Compound	Space group	Method	Formation energy from the elements [eV per atom]
AgKSc₂Te₄	#156	ML-r2SCAN+rVV10	-1.20
Rb3Al4Ga3O11	Pnma	ML-r²SCAN	-2.54